| Crystal | Functional | Remark | ΔE_c (barrier for electrons) [eV] |
|---|---|---|---|
| Ge–a-GeMgO3 interface | ML-r2SCAN with hybrid band edges | a learned potential made the glass; this method failed a lab check | 1.68 |
| ML WS2–a-Sc2O3 interface | ML-r2SCAN with hybrid band edges | a learned potential made the glass; this method failed a lab check | 2.37 |
| amorphous Hf0.6P0.4O2.2 on GaN | ML-r2SCAN with hybrid band edges | a learned potential made the glass; this method failed a lab check | 3.08 |
| 4H-SiC–a-Al0.9Ba0.1O1.45 interface | ML-r2SCAN with hybrid band edges | a learned potential made the glass; this method failed a lab check | 0.97 |